Surrogate-model predictions

m-ZrO2, complex of Ba substituting for Zr and the Ni-on-Zr substitution at nearest-neighbour separation by estimated HSE06 -> complex binding energy for total charge -4 -0.13 eV